CdKB$_3$O$_6$ in C2/c, monoclinic by ML-r²SCAN (remark: without LO-TO splitting) => highest optical phonon frequency at Γ 1521 cm^-1
ULa$_3$O$_6$Cl$_3$ in P6$_3$/m, hexagonal by ML-HSE06 => ε$_∞$ 4.31